We used a machine-learned model to estimate what the named method would give for every value below; these are not calculations or measurements. Some random noise has been added.

As for an interstitial chlorine atom placed at the CaSi (CrB type)-on-Si(110) interface (remark: an idealized interface), the segregation energy (best interface site versus semiconductor bulk, negative values favour pile-up) with ML-r²SCAN comes out at -2.1 eV.
Based on ML-r²SCAN, the bulk-to-interface transfer energy (dopant energy at the best interface site minus that in the semiconductor) for substitutional sulfur on the Si site at the interface that Si₃Ge(001) forms with amorphous Ga₂O₃ (remark: an idealized interface; a learned potential made the glass) is estimated at -2.5 eV.
The segregation energy (best interface site versus semiconductor bulk, negative values favour pile-up) for one beryllium atom in place of a host Si atom at the SiGe(110) face beneath a layer of Ru₂Si (remark: an idealized interface), according to ML-r²SCAN, is -1.6 eV.
We report the ML-r²SCAN interfacial segregation energy (energy at the preferred interface site, taking the semiconductor interior as zero) for a single tin atom replacing Ge sitting between the Ni₂Ge film and the Ge(110) surface (remark: an idealized interface) as -0.4 eV.
For reference, the ML-r²SCAN dopant segregation energy for the sulfur interstitial at the interface that SiGe(110) forms with Zr₂Si (relaxed from COD 2310931) (remark: an idealized interface) is about -3.1 eV.
The ML-r²SCAN functional places the segregation energy (dopant energy at the best interface site minus that inside the semiconductor) for interstitial chromium in the interfacial region of Mg (hcp)/Si(110) (remark: an idealized interface) at about -1.3 eV.
Result for the Ge_Si substitutional defect at the junction of LaB₆ and Si(111) (remark: an idealized interface), ML-r²SCAN level, solute segregation energy (energy with the dopant at its preferred interface site less that with it in the semiconductor): about -0.1 eV.
ML-r²SCAN puts the bulk-to-interface segregation energy for substitutional arsenic on the Si site located at the Si(110)/V₃Ge (relaxed from COD 1538974) boundary (remark: an idealized interface) at -0.6 eV.
Our ML-r²SCAN estimate of the segregation energy per atom (most stable interface position minus a position inside the semiconductor) for the Ru_i defect at the interface of Ge(111) with an overlayer of Zr₂Si (relaxed from COD 2310931) (remark: an idealized interface) is -3.7 eV.
For the silver interstitial placed at the HfSn-on-Si(001) interface (remark: an idealized interface), ML-r²SCAN gives the dopant segregation energy (positive if the dopant prefers the semiconductor interior to every interface site) as about -2.5 eV.
Entry for one iron atom in an interstitial position at the interface of Si(111) with an overlayer of Nb₃Ge (A15) (remark: an idealized interface): ML-r²SCAN best-site segregation energy = about -2.5 eV.
If you need the interface segregation energy for an interface between amorphous Y₂O₃ and Si(001) containing zinc at a site normally held by Si (remark: an idealized interface; a learned potential made the glass), ML-r²SCAN gives 0.0 eV.
The ML-r²SCAN result for the interface segregation energy (lowest-energy interface site minus semiconductor bulk site) of substitutional phosphorus where Pt₂Si (ThH2 type) meets Si(111) (remark: an idealized interface) is about -0.7 eV.
Density functional theory with ML-r²SCAN puts the interface segregation energy for a single aluminum atom replacing Si sitting between the BaGe₆ film and the Si(001) surface (remark: an idealized interface) at about -1.3 eV.
